Approximate values from a learned model for known or invented materials.

[ML-r2SCANh] NaBa3TaO6 (P63mc): clamped-ion dielectric permittivity ε(∞) = 3.60
[ML-HSE06 with spin-orbit coupling] TaNbSb2O10 (P1): estimated electronic band gap = 3.75 eV
[ML-GGA-PBEsol] K4(O2)3 (Cc): estimated electronic band gap = 0.00 eV
[ML-r²SCAN] CoCd2WO6 (R3), neutral O vacancy, O-rich: formation energy = 4.09 eV
[ML-HSE06 + SOC] InAs0.5P0.3125Sb0.1875/In0.0625Al0.4375Ga0.5As0.5Sb0.5 interface, strained to InAs (001) (remark: this method failed a lab check): valence band step from In0.0625Al0.4375Ga0.5As0.5Sb0.5 to InAs0.5P0.3125Sb0.1875 = -0.14 eV
[ML-r2SCAN+rVV10] amorphous Ga88C12 oxide (remark: a learned potential made the glass): ΔE_f = -2.02 eV atom⁻¹
[ML-HSE] Ba3MgTa2O9 (P-3m1), (01-12) surface, from the bulk band edges: ionization potential = 6.47 eV
[ML-r²SCAN] V3Si on a c-BN(001) substrate: interfacial energy = 3.42 J/m²
[ML-HSE06 + SOC] Si0.5625Ge0.34375Sn0.09375/GaAs0.6875P0.3125 on GaAs(001) (remark: this method failed a lab check): conduction band step from Si0.5625Ge0.34375Sn0.09375 to GaAs0.6875P0.3125 = 0.32 eV
[ML-r2SCAN+rVV10] Sc5Zn3P3O5Br2(0 0 1) surface (P4/nmm): surface energy γ = 0.14 J/m²
[ML-r2SCAN+U] La2Ti6Mn5O23 (C2/m), T/K = 300: monoisotopic lattice thermal conductivity = 4.6 W/(m K)
[ML-r²SCAN] Na9Li3SbAs3 (Fmmm): clamped-ion dielectric permittivity ε(∞) = 6.91
[ML-HSE06 + SOC] Ge/Si1−xGex (x = 0.5) interface, strained to Zn0.1875Mg0.8125S (001) (remark: this method failed a lab check): valence band step from Si0.5Ge0.5 to Ge = 0.44 eV
[ML-r²SCAN] Be2Cu5Ni5Ge6 (C2/m): G = 50 GPa
[ML-r2SCAN+rVV10] Ag0.4Te0.44Se0.16 glass (remark: a learned potential made the glass): ΔE_f = 0.00 eV atom⁻¹
[ML-r²SCAN] amorphous SiO2/HfO2 gate stack with 50% C–50% Ta oxide dipole layer (remark: a learned potential made the glass; this method failed a lab check; the HfO2 is largely crystalline): ΔVt = -0.405 V
[ML-r2SCAN+rVV10] RaSbAs2 (P21/c): κ_L (avg., isotopically pure, 300 K, r2SCAN-BTE) = 1.16 W/(m K)
[ML-r²SCAN] Li3MgTaO5(0 0 1) surface (P-1): ionization potential = 5.48 eV
[ML-r²SCAN] Y2MgS4 (Fd-3m): static dielectric constant κ = 11.8
[ML-r²SCAN] Sc3Au (Pm-3n): orientation-averaged linear expansion coefficient α(300 K) = 10.8 ppm/K
[ML-r²SCAN] Nd3Ni2Al5 (P4/mbm): bulk elastic modulus = 82 GPa
[ML-GGA-PBEsol] Na2ZnSn5 (P3121): formation energy from the elements = -0.10 eV atom⁻¹
[ML-r²SCAN] amorphous Zr64Pd36 (remark: a learned potential made the glass): ΔE_f = -0.40 eV atom⁻¹
[ML-r²SCAN] SrAuSnF7 (Cmme) (remark: without LO-TO splitting): highest Γ-point phonon frequency = 575 cm⁻¹